Crystal & Symmetry & Case & Theory & Remark & Result \\
\hline
amorphous 37In₂O₃-45.2HfO₂-17.8SiO₂ (mol%) & - & - & ML-r2SCAN+rVV10 & a learned potential made the glass & density ρ 7.2 g cm⁻³ \\
InGaO₃ (101̄2) grown on CuInS₂ (101) & - & - & ML-r2SCAN+rVV10 with HSE06 band edges & - & valence band discontinuity ΔE_v (positive if higher in InGaO₃) -2.7 eV \\
PbBi₂Te₂Se₂ & R3̄m & (0001)-oriented surface & ML-r2SCAN+rVV10 & - & E_surf 0.2 J/m2 \\
In0.125Ga0.875As/Zn0.375Cd0.625S0.9375Se0.0625 on GaAs(001) & - & - & ML-HSE06+SOC & this method failed a lab check & conduction band discontinuity ΔE_c (positive if higher in Zn₀.₃₇₅Cd₀.₆₂₅S₀.₉₃₇₅Se₀.₀₆₂₅) -0.2 eV \\
LaLu₇Ge₃Te₅ & Pm3̄n & - & ML-r2SCAN, quasi-harmonic to first order & - & average linear CTE at 300 K (r2SCAN) 11 10⁻⁶/K \\
amorphous SiO₂/HfO₂ interface with 10.9×10¹⁴ cations per cm² (50% Na, 50% Ho) added as an oxide layer & - & - & ML-r2SCAN meta-GGA & a learned potential made the glass; this method failed a lab check; the HfO2 is largely crystalline & ΔV_T -1.06 V \\
CuCrS2 & P21/m & (101) surface & ML-r2SCAN+rVV10 & - & ionization energy 5.4 eV \\
Ni2Mn & Pmmn & - & ML-r2SCAN meta-GGA & - & Drude plasma frequency 4.6 eV \\